Machine-learning estimates for known or invented materials (not calculations)

1L-GaTe supported on Cd(10-10) / ML-r2SCAN+rVV10 / unrelaxed W<sub>sep</sub> 0.32 J/m^2
1L-WSSe (Se side down) supported on Mg(0001) / ML-r2SCAN+rVV10 / unrelaxed W<sub>sep</sub> 0.38 J/m^2
1L-PtTe<sub>2</sub> supported on VTe<sub>2</sub> / ML-r2SCAN+rVV10 / unrelaxed W<sub>sep</sub> 0.30 J/m^2
1L-ZrSe<sub>2</sub> supported on Tl(10-10) / ML-r2SCAN+rVV10 / unrelaxed W<sub>sep</sub> 0.54 J/m^2
monolayer SnSe2 on Pd(111) / ML-r2SCAN+rVV10 / unrelaxed W<sub>sep</sub> 2.02 J/m^2
1L-InSe supported on Cu(111) / ML-r2SCAN+rVV10 / unrelaxed W<sub>sep</sub> 0.76 J/m^2
1L-α-In<sub>2</sub>Se<sub>3</sub> (octahedral In down) supported on W(110) / ML-r2SCAN+rVV10 / unrelaxed W<sub>sep</sub> 5.17 J/m^2
1L-BiOCl supported on Rh(110) / ML-r2SCAN+rVV10 / unrelaxed W<sub>sep</sub> 0.87 J/m^2
1L-ZrNCl supported on TiTe<sub>2</sub> / ML-r2SCAN+rVV10 / unrelaxed W<sub>sep</sub> 0.22 J/m^2
1L-SnSe supported on NbSe<sub>2</sub> / ML-r2SCAN+rVV10 / unrelaxed W<sub>sep</sub> 0.44 J/m^2
monolayer PtTe2 on Os(0001) / ML-r2SCAN+rVV10 / unrelaxed W<sub>sep</sub> 1.83 J/m^2
1L-SnSe<sub>2</sub> supported on TiSe<sub>2</sub> / ML-r2SCAN+rVV10 / unrelaxed W<sub>sep</sub> 0.24 J/m^2
1L-GeS supported on Ta(111) / ML-r2SCAN+rVV10 / unrelaxed W<sub>sep</sub> 5.94 J/m^2
monolayer Sb2Te3 on Co(10-10) / ML-r2SCAN+rVV10 / unrelaxed W<sub>sep</sub> 2.26 J/m^2
1L-ZrSe<sub>3</sub> supported on Pb(100) / ML-r2SCAN+rVV10 / unrelaxed W<sub>sep</sub> 0.72 J/m^2
1L-WSi<sub>2</sub>N<sub>4</sub> supported on TiC(100) / ML-r2SCAN+rVV10 / unrelaxed W<sub>sep</sub> 0.40 J/m^2